Surrogate-model predictions for real and hypothetical materials (not simulated directly)

Crystal; Space group; Method; Young's modulus [GPa]
ordered LiAl₀.₆Ga₀.₄C; #164; ML-DFT-r2SCAN; 210
Ca7CuCo24O48; Cmmm; ML-DFT-r2SCAN; 202
KAg3Ge2O6; C2/m; ML-DFT-r2SCAN; 104
Hf3Sb3Se2S; C2; ML-r2SCAN+rVV10; 127
Na3 O12 Ta4; #42; ML-DFT-r2SCAN; 199
Al1 Li2 Rh1; #216; ML-DFT-r2SCAN; 103
Ag1 Fe1 Ga2 Te6 Tl2; #115; ML-r2SCAN+rVV10; 34.1
Au1 Ge1 Mn1; #216; ML-DFT-r2SCAN; 54
Au2 Pd1 Y1; #59; ML-DFT-r2SCAN; 102
ordered Al₀.₅In₀.₅CoCu₂; #59; ML-DFT-r2SCAN; 144
C7H5O2Ru; P21; ML-r2SCAN+rVV10; 17.9
Ba2 Cr2 F11 Rb1; #139; ML-r2SCAN+U; 51
BaNaMgBeSi2; C2/m; ML-DFT-r2SCAN; 68
SrGaSn; P63/mmc; ML-DFT-r2SCAN; 74
Cu1 Ni1 Zn3; #156; ML-DFT-r2SCAN; 116
Dy4 Ge1 Se3; #139; ML-DFT-r2SCAN; 129
ScAu2Bi; Fm-3m; ML-DFT-r2SCAN; 39.4
Zn8Cd15ReP16S8; P1; ML-DFT-r2SCAN; 66
Ag1 Na2 P1 S4; #82; ML-DFT-r2SCAN; 24.3
B1 Co2 Ni1 Ti5; #160; ML-DFT-r2SCAN; 169
Fe1 Ga1 S7 Sm3; #6; ML-DFT-r2SCAN; 83
Al12 Fe7 Ge10 Re1; #146; ML-DFT-r2SCAN; 189
C₁₂H₁₀Li₂F₄O₁₀; #11; ML-r2SCAN+rVV10; 21.6
Mn3PoO8; Cmme; ML-r2SCAN+U; 220
Ge4 Ni3; #12; ML-DFT-r2SCAN; 152
Ba1 Ir4 N3 Ni1; #99; ML-DFT-r2SCAN; 209
Co3 Ir3 La1 Ru2 Sb1; #187; ML-DFT-r2SCAN; 206
F1 Fe1 La1 P1; #129; ML-DFT-r2SCAN; 144
Pr2Au4Si3; Cmce; ML-r2SCAN+rVV10; 122
strontium bromate; #2; ML-DFT-r2SCAN; 44.9
MgIrAs; Pmc21; ML-DFT-r2SCAN; 133
C4 Er1 Zr4; #12; ML-DFT-r2SCAN; 299